Estimates from a network trained on simulations for known or invented materials (not simulated directly):

According to ML-r²SCAN+rVV10 with HSE06 band edges, a film of PbI₂(0001) [4H polytype] on SrBi₂O₄(100) has a valence offset (film less substrate) of -0.98 eV.

According to ML-r²SCAN+rVV10, a Cd(0001) coating on lithium niobate-structured LiTaO₃(101̄0) (remark: this method failed a lab check) has a work of separation of 0.41 J/m².

At the ML-r²SCAN level, paired Al-on-Zn and Zn-on-Al antisites in Al₇CaZn₅ (No. 44) (charge: 0) shows an energy to exchange two nearby atoms of -0.02 eV.

At the ML-r²SCAN level, the (311̄) surface plane of Ga₅HN₅NaO (No. 12) shows an ionization energy of 4.98 eV.

At the ML-r²SCAN+rVV10 with HSE06 band edges level, Al on Si's site in Cu2ZnSiTe4 (I-42m) (remark: further charges may be stable) shows a transition level above valence band (0/-1) of 0.03 eV.

At the ML-r²SCAN+rVV10 level, amorphous silicon boron aluminum calcium oxide (Si₀.₃₄B₀.₂₆Al₀.₂₂Ca₀.₁₈O₁.₅₈) (remark: a learned potential made the glass) shows a Young's modulus of 64 GPa.

At the ML-r²SCAN level, amorphous indium zinc germanium oxide (In₀.₆₁Zn₀.₂₆Ge₀.₁₃O₁.₄₃₅) (remark: a learned potential made the glass) shows a static dielectric constant of 14.6.

According to ML-HSE06, LiAl2SbO6 (P21/c) (remark: without LO-TO splitting) has a highest zone-center phonon of 848 cm⁻¹.

At the ML-r²SCAN level, Co₂GaLa (No. 166) shows a plasma frequency of 3.50 eV.

At the ML-r²SCAN+rVV10 level, BiInTe₃ (No. 11) shows a formation energy of -0.30 eV per atom.

According to ML-r²SCAN, AlAu₈In₂ (No. 71) has a shear modulus of 19.8 GPa.

According to ML-r²SCAN with hybrid band edges, amorphous Hf0.8La0.2O1.38N0.35 on GaN (remark: a learned potential made the glass; this method failed a lab check) has an electron barrier of 1.41 eV.

At the ML-r²SCAN+rVV10 level, an Au(111)/LiO(0001) junction (remark: this method failed a lab check) shows a work of separation of 0.67 J/m².

According to ML-r²SCAN, La₈Mo₂N₂₇Te₂ (No. 1) has a formation energy of -0.71 eV per atom.

At the ML-r²SCAN+rVV10 level, SrHfSeS2 (P4/mmm) shows an electron effective mass of 0.272 electron masses.

According to ML-r²SCAN with HSE06 band edges, interstitial Se in Sc2Se3 (C2/m) (in the growth that favours it most) (remark: further charges may be stable) has a formation energy with Fermi level in mid gap of 1.75 eV.

At the ML-r²SCAN+rVV10 level, a Cu₃Au(111) coating on molybdenum disilicide-structured WSi₂(101) (remark: this method failed a lab check) shows a work of separation of 3.07 J/m².

According to ML-HSE06, LaNbRh2Bi2 (Pmn21) has a predicted band gap of 0.98 eV.

According to ML-HSEsol, Au₂BaO₄ (No. 88) has a predicted band gap of 3.14 eV.

According to ML-r²SCAN+rVV10 with HSE06 band edges, single-layer Bi₂Te₃/Ru(101̄0) (remark: this method failed a lab check) has an electron barrier of -0.52 eV.

At the ML-PBEsol + spin-orbit coupling level, Ca₂Ga₆Zn (No. 12) shows a phonon-limited resistivity at 300 K of 25.6 μΩ cm.

According to ML-r²SCAN+rVV10 with HSE06 band edges, Pm-3m Ti3AlN(110) on P21/c HfO2(11-1) (remark: this method failed a lab check) has an electron barrier of 1.13 eV.

According to an ML model of a dielectric-dependent hybrid + spin-orbit coupling, the β-(InₓGa₁₋ₓ)₂O₃ (x = 0.25)/β-Al₀.₇₅In₀.₅Ga₀.₇₅O₃ interface (substrate: β-Ga₂O₃(010)) (remark: this method failed a lab check) has an electron barrier from the first layer into the second of 0.47 eV.

According to ML-r²SCAN, BIn₅Se₉ (No. 36) has a static dielectric constant of 13.1.